ML estimates for real and hypothetical materials

* SnTa(NbO4)3 in R3c, No. 161: ML-r²SCAN shear elastic modulus 42.8 GPa
* Gd4OsS3 in P21/m, No. 11: ML-r²SCAN+rVV10 shear elastic modulus 44.7 GPa
* Li6Hg2O in Fm-3m, No. 225: ML-r²SCAN shear elastic modulus 13.9 GPa
* Ba11Zn4Ga3Ag2 in I4/mmm: ML-r²SCAN shear elastic modulus 11.7 GPa